These calculated values have been blurred a little, so none is exact

monoclinic HfO2, Al occupying one Hf site immediately neighbouring substitutional Ca on the Hf site | approximate HSE06 | binding energy with the Fermi level at mid-gap: -0.14 eV
α-Al2O3, nearest-neighbor pair of Y at an Al site and a Ti atom occupying an Al site | approximate HSE06 | distance of the +2/+1 level below the conduction band: 7.86 eV
HfZrO4 [Pc], vacancy of Hf next to a vacancy of O, an ordered alloy | approximate HSE06 (remark: the host may rearrange around v_Hf–v_O(+1); the host may rearrange around v_Hf–v_O(0)) | thermodynamic charge transition level (+1/0) from the valence band: 1.54 eV
wurtzite GaN, complex of substitutional carbon on the gallium sublattice and fluorine substituting for nitrogen | approximate HSE06 | ε(+2/0) referenced to the valence band edge: 3.32 eV
3C-SiC [F-43m], V_C-V_C pair | approximate HSE06 | binding energy with the Fermi level at mid-gap: -0.38 eV